## cubic Y4AlS3 (Pm-3m, no. 221), pair of Y_S and S_Y antisite defects, charge: 0
ML-r2SCAN results
antisite pair formation energy (nearby sites): 7.33 eV

## monoclinic AgZn3InS5 (P2_1, no. 4), pair of Ag_Zn and Zn_Ag antisite defects, charge: 0
ML-r2SCAN+rVV10 results
antisite pair formation energy (nearby sites): 0.26 eV

## cubic CdMg3Te4 (P-43m, no. 215), pair of Cd_Mg and Mg_Cd antisite defects, charge: 0
ML-r2SCAN results
antisite pair formation energy (nearby sites): -0.01 eV

## rhombohedral Sr3YRhO6 (R-3c, no. 167), pair of Y_Rh and Rh_Y antisite defects, charge: 0
ML-r2SCAN+U results
antisite pair formation energy (nearby sites): 2.20 eV